cubic Ca3SnO(100) on top of rhombohedral ScAlCO(01-12); ML-r²SCAN+rVV10 with HSE06 band edges; valence offset (film less substrate): 1.12 eV
orthorhombic antimony selenide (100) on top of cubic sodium chloride (100); ML-r²SCAN+rVV10 with HSE06 band edges; valence offset (film less substrate): 2.21 eV
tetragonal zinc indium telluride (100) on top of orthorhombic calcium stannate (001); ML-r²SCAN+rVV10 with HSE06 band edges; valence offset (film less substrate): 2.66 eV
Fm-3m AgCl(100) on R-3c Ga2O3(01-12); ML-r²SCAN+rVV10 with HSE06 band edges; valence offset (film less substrate): 1.47 eV